Surrogate-model predictions

{"compound": "trigonal SrZn2As2 (10-11) deposited on orthorhombic LaAsTe (001)", "method": "ML-estimated r2SCAN+rVV10", "work of separation [J/m²]": 0.84}
{"compound": "Pmmn RuB2(100) on Pm-3m TiRe(100)", "method": "ML-estimated r2SCAN+rVV10", "work of separation [J/m²]": 4.99}
{"compound": "monoclinic Ga2O3 (100) deposited on delafossite CuCrO2 (1-102)", "method": "ML-estimated r2SCAN+rVV10", "work of separation [J/m²]": 1.95}
{"compound": "cubic ScAl3 (110) deposited on cubic Yb (111)", "method": "ML-estimated r2SCAN+rVV10", "work of separation [J/m²]": 1.94}
{"compound": "B27-TiB (001) deposited on cubic VN (100)", "method": "ML-estimated r2SCAN+rVV10", "work of separation [J/m²]": 4.38}
{"compound": "antiperovskite Ti3AlN (110) deposited on cubic CdTe (110)", "method": "ML-estimated r2SCAN+rVV10", "remark": "this method failed a lab check: work of separation", "work of separation [J/m²]": 2.03}
{"compound": "F-43m ZnSe(110) on I-42d CuAlSe2(103)", "method": "ML-estimated r2SCAN+rVV10", "work of separation [J/m²]": 0.44}
{"compound": "monoclinic Pt5Se4 (001) deposited on orthorhombic YF3 (111)", "method": "ML-estimated r2SCAN+rVV10", "remark": "this method failed a lab check: work of separation", "work of separation [J/m²]": 0.46}
{"compound": "Cmcm TiSi2(021) on P42/mnm SnO2(110)", "method": "ML-estimated r2SCAN+rVV10", "remark": "this method failed a lab check: work of separation", "work of separation [J/m²]": 1.67}
{"compound": "bcc K (111) deposited on monoclinic TaTe2 (20-1)", "method": "ML-estimated r2SCAN+rVV10", "work of separation [J/m²]": 0.96}
{"compound": "cubic LaS (100) deposited on cubic HfN (100)", "method": "ML-estimated r2SCAN+rVV10", "work of separation [J/m²]": 1.04}
{"compound": "trigonal Ti2O (01-11) deposited on rhombohedral NaInSe2 (10-14)", "method": "ML-estimated r2SCAN+rVV10", "remark": "this method failed a lab check: work of separation", "work of separation [J/m²]": 1.84}
{"compound": "tetragonal Sr2Nb5O9 (001) deposited on cubic LaPd3 (100)", "method": "ML-estimated r2SCAN+rVV10", "work of separation [J/m²]": 2.64}
{"compound": "Fm-3m Pb(111) on I4/mmm Na4OI2(001)", "method": "ML-estimated r2SCAN+rVV10", "remark": "this method failed a lab check: work of separation", "work of separation [J/m²]": 0.26}
{"compound": "P6/mmm ZrB2(0001) on P63/mmc WSe2(0001)", "method": "ML-estimated r2SCAN+rVV10", "remark": "this method failed a lab check: work of separation", "work of separation [J/m²]": 2.06}
{"compound": "hexagonal NbN (10-10) deposited on cubic CrN (100)", "method": "ML-estimated r2SCAN+rVV10", "remark": "this method failed a lab check: work of separation", "work of separation [J/m²]": 3.67}
{"compound": "fcc Al (100) deposited on orthorhombic ZrPtGe (100)", "method": "ML-estimated r2SCAN+rVV10", "work of separation [J/m²]": 3.2}
{"compound": "cubic CoSi (100) deposited on trigonal CuScS2 (11-20)", "method": "ML-estimated r2SCAN+rVV10", "remark": "this method failed a lab check: work of separation", "work of separation [J/m²]": 1.78}
{"compound": "CsCl-type LiTl (100) deposited on cubic BeSe (100)", "method": "ML-estimated r2SCAN+rVV10", "remark": "this method failed a lab check: work of separation", "work of separation [J/m²]": 1.12}
{"compound": "cubic HoTe (100) deposited on kesterite Cu2ZnGeTe4 (001)", "method": "ML-estimated r2SCAN+rVV10", "remark": "this method failed a lab check: work of separation", "work of separation [J/m²]": 1.15}
{"compound": "post-perovskite CaPtO3 (011) deposited on orthorhombic InBr (010)", "method": "ML-estimated r2SCAN+rVV10", "work of separation [J/m²]": 1.34}
{"compound": "cubic Ca (111) deposited on tetragonal CoSn2 (101)", "method": "ML-estimated r2SCAN+rVV10", "work of separation [J/m²]": 1.74}
{"compound": "Pnma Ba3GeO(010) on R-3c PrAlO3(01-12)", "method": "ML-estimated r2SCAN+rVV10", "work of separation [J/m²]": 2.27}
{"compound": "rutile RuO2 (110) deposited on hexagonal Ta2GaC (0001)", "method": "ML-estimated r2SCAN+rVV10", "work of separation [J/m²]": 4.89}
{"compound": "orthorhombic PtSi (100) deposited on monoclinic LaNbO4 (010)", "method": "ML-estimated r2SCAN+rVV10", "remark": "this method failed a lab check: work of separation", "work of separation [J/m²]": 1.06}
{"compound": "cubic Mo3Ge (100) deposited on orthorhombic V3B4 (110)", "method": "ML-estimated r2SCAN+rVV10", "work of separation [J/m²]": 4.17}
{"compound": "Pm-3m NdCd(110) on P212121 BaSiO3(001)", "method": "ML-estimated r2SCAN+rVV10", "remark": "this method failed a lab check: work of separation", "work of separation [J/m²]": 0.95}
{"compound": "monoclinic Pt5Se4 (001) deposited on CsCl-type PrHg (110)", "method": "ML-estimated r2SCAN+rVV10", "work of separation [J/m²]": 2.25}
{"compound": "α-Ti3AlC2 (0001) deposited on orthorhombic ScGe (111)", "method": "ML-estimated r2SCAN+rVV10", "work of separation [J/m²]": 3.24}
{"compound": "rhombohedral RbHoS2 (10-14) deposited on monoclinic In6S7 (001)", "method": "ML-estimated r2SCAN+rVV10", "work of separation [J/m²]": 0.65}
{"compound": "hexagonal C (0001) deposited on orthorhombic InOF (100)", "method": "ML-estimated r2SCAN+rVV10", "remark": "this method failed a lab check: work of separation", "work of separation [J/m²]": 0.28}
{"compound": "hexagonal Ti (0001) deposited on rock-salt InTe (100)", "method": "ML-estimated r2SCAN+rVV10", "work of separation [J/m²]": 2.41}